MgHfSe3 (P6_322), Hf vacancy (v_Hf) diffusion, ion charge: 2, path: the easiest | ML-r2SCAN on a learned potential's paths | E_mig 1.50 eV
Al4Si3N8 (P3m1), Al vacancy (v_Al) diffusion, ion charge: 2, path: the easiest | ML-HSE06 on a learned potential's paths | E_mig 1.83 eV
AgCuTiSe3 (P2_1/m), Ag vacancy (v_Ag) diffusion, ion charge: 2, path: the easiest | ML-r2SCAN+rVV10 on a learned potential's paths | E_mig 0.38 eV
Ce6Sc2Ga3Si4Rh4 (P4/n), Rh_i migration, path: the easiest | ML-r2SCAN on a learned potential's paths | E_mig 0.88 eV
tricobalt boride (Co3B) (Cmcm), B_i migration, path: the easiest | ML-r2SCAN on a learned potential's paths | E_mig 1.15 eV
Sc3PbC (Pm-3m), Sc vacancy (v_Sc) diffusion, path: the easiest | ML-r2SCAN on a learned potential's paths | E_mig 1.82 eV
BaTa2F12 (P1), F_i migration, ion charge: -1, path: the easiest | ML-r2SCAN on a learned potential's paths | E_mig 0.33 eV
ordered Ga0.5Al0.5As (P-4m2), Al vacancy (v_Al) diffusion, ion charge: 2, path: the easiest | ML-HSE06 on a learned potential's paths | E_mig 1.92 eV
ZnCo3 (P6_3/mmc), Co vacancy (v_Co) diffusion, path: the easiest | ML-r2SCAN on a learned potential's paths | E_mig 0.97 eV
Sr5AgO6 (C2/m), Ag vacancy (v_Ag) diffusion, ion charge: 2, path: the easiest | ML-r2SCAN+U on a learned potential's paths | E_mig 1.73 eV
K2BiIO6 (Fm-3m), I_i migration, ion charge: 2, path: the easiest | ML-HSE06 on a learned potential's paths | E_mig 0.98 eV
Y2O(CN2)2 (C2/c), O vacancy (v_O) diffusion, ion charge: -2, path: the easiest | ML-r2SCAN on a learned potential's paths | E_mig 1.55 eV
NaNb7O9 (P4/mmm), O vacancy (v_O) diffusion, path: the easiest | ML-r2SCAN on a learned potential's paths | E_mig 2.01 eV
CaPt (P4/mmm), Ca_i migration, path: the easiest | ML-r2SCAN on a learned potential's paths | E_mig 0.33 eV
KLa2GdO4I2 (P4/mmm), La migration by the vacancy mechanism, charge: 2, path: the easiest | ML-HSE06 on a learned potential's paths | E_mig 2.43 eV
ordered ZnTe0.25S0.75 (P-43m), Zn vacancy (v_Zn) diffusion, ion charge: 2, path: the easiest | ML-r2SCAN+rVV10 on a learned potential's paths | E_mig 0.98 eV